Values estimated by a neural network for possibly hypothetical materials.

formula  method  remark  Young's modulus [GPa]
Te0.55Ga0.29In0.16 glass  ML-r²SCAN+rVV10  a learned potential made the glass  32
Te0.67Ge0.21Se0.12 glass  ML-r²SCAN+rVV10  a learned potential made the glass  19
amorphous Ge31Sb12Te32Sn25  ML-r²SCAN+rVV10  a learned potential made the glass  34
P0.73Sc0.15Si0.12Ox glass  ML-r²SCAN+rVV10  a learned potential made the glass  57